ML-r2SCAN gives MoRu [Pmma] a lattice vibrational free energy at 100 K of 29.6 meV per atom.
ML-r2SCAN+rVV10 predicts that Cu2HgSnS4 [I-42m] has a lattice vibrational free energy at 100 K of 27.0 meV per atom.
ML-r2SCAN predicts that SrRhSO6 [P312] has a lattice vibrational free energy at 100 K of 78.5 meV per atom.
ML-r2SCAN predicts that stibiocolumbite (NbSbO4) has a lattice vibrational free energy at 100 K of 61.8 meV per atom.
ML-r2SCAN predicts that K4Na6W5O20 [I-42m] has a lattice vibrational free energy at 100 K of 57.3 meV per atom.
ML-r2SCAN+rVV10 gives BaScZnBi2 [Cmc21] a lattice vibrational free energy at 100 K of 9.5 meV per atom.
ML-r2SCAN predicts that AgSnCS4 [I-4m2] has a lattice vibrational free energy at 100 K of 42.1 meV per atom.
ML-r2SCAN gives AgMgGe2O6 [C2/c] a lattice vibrational free energy at 100 K of 68.9 meV per atom.
ML-r2SCAN predicts that LaGaTcGe3 [Pnnm] has a lattice vibrational free energy at 100 K of 23.5 meV per atom.
ML-r2SCAN predicts that Bi2MoO6 [Aea2] has a lattice vibrational free energy at 100 K of 56.1 meV per atom.
ML-r2SCAN+U predicts that Zn4Co2Ni3Ge3O12 [P2/m] has a lattice vibrational free energy at 100 K of 60.0 meV per atom.
ML-r2SCAN+rVV10 gives In3AsSe3 [Cm] a lattice vibrational free energy at 100 K of 16.8 meV per atom.
ML-r2SCAN gives DyTaO4 [P2/c] a lattice vibrational free energy at 100 K of 65.6 meV per atom.
ML-r2SCAN+U gives Ca2Cr3O8 [P-1] a lattice vibrational free energy at 100 K of 70.6 meV per atom.
ML-r2SCAN+rVV10 predicts that Li2HgSiTe4 [I-4] has a lattice vibrational free energy at 100 K of 22.1 meV per atom.
ML-r2SCAN predicts that IrSbSe [P213] has a lattice vibrational free energy at 100 K of 28.6 meV per atom.